Surrogate-model predictions

{"formula": "hexagonal NbSe2(0001)/rhombohedral GeTe(11-20) interface", "xc": "ML-estimated r2SCAN+rVV10", "remark": "this method failed a lab check: work of separation", "work of separation W_sep [J/m²]": 0.43}
{"formula": "hexagonal Zr(10-11)/cubic BaMoO3(110) interface", "xc": "ML-estimated r2SCAN+rVV10", "work of separation W_sep [J/m²]": 3.12}
{"formula": "PdSi(111) (MnP structure) with a Pb(111) overlayer", "xc": "ML-estimated r2SCAN+rVV10", "remark": "this method has passed no lab check, and failed one on pairs that react", "work of separation W_sep [J/m²]": 1.38}
{"formula": "hexagonal BN(0001)/orthorhombic Cu2HgSiSe4(010) interface", "xc": "ML-estimated r2SCAN+rVV10", "work of separation W_sep [J/m²]": 0.29}
{"formula": "W(100) (Im-3m)/tetragonal HfO2(101) interface", "xc": "ML-estimated r2SCAN+rVV10", "remark": "this method failed a lab check: work of separation", "work of separation W_sep [J/m²]": 2.67}
{"formula": "tetragonal HfH2(101)/rhombohedral Ca2AsI(0001) interface", "xc": "ML-estimated r2SCAN+rVV10", "remark": "this method failed a lab check: work of separation", "work of separation W_sep [J/m²]": 0.25}
{"formula": "orthorhombic ZrGe(110)/cubic CdTe(110) interface", "xc": "ML-estimated r2SCAN+rVV10", "remark": "this method failed a lab check: work of separation", "work of separation W_sep [J/m²]": 1.02}
{"formula": "hexagonal Co(10-10)/orthorhombic DyCl3(010) interface", "xc": "ML-estimated r2SCAN+rVV10", "remark": "this method failed a lab check: work of separation", "work of separation W_sep [J/m²]": 0.67}
{"formula": "SrSnO3(001) (orthorhombic perovskite structure) with a W(110) overlayer", "xc": "ML-estimated r2SCAN+rVV10", "remark": "this method failed a lab check: a work of adhesion's change between two substrates", "work of separation W_sep [J/m²]": 3.22}
{"formula": "R-3m RbTbS2(10-14) on P4/nmm BaHCl(101)", "xc": "ML-estimated r2SCAN+rVV10", "work of separation W_sep [J/m²]": 0.63}
{"formula": "rhombohedral PtCoO2(0001)/monoclinic Nb2Se3(10-1) interface", "xc": "ML-estimated r2SCAN+rVV10", "work of separation W_sep [J/m²]": 2.78}
{"formula": "monoclinic CuAl(11-2)/orthorhombic Ga(111) interface", "xc": "ML-estimated r2SCAN+rVV10", "work of separation W_sep [J/m²]": 2.2}